formula, space group, method, remark, result
Bi3 Ir2 O12 Ta2 Y1, C2/c, ML-r2SCAN+U and HSE06, -, static dielectric constant 41.5
Bi2 Fe1 Lu6 Ni3 O16, P42/ncm, "ML-r2SCAN+U, with HSE06's ε∞", -, static dielectric constant 19.9
Co4 Fe1 Mg2 Sn1, P4/mmm, ML-HSE06, -, predicted band gap 0.00 eV
"Pm-3m HoMg(111) on P-1 HfZrO4(001) [baddeleyite (001)], fit 2", -, ML-r2SCAN+rVV10 with HSE06 band edges, this method failed a lab check; 4f levels left out, electron barrier 0.72 eV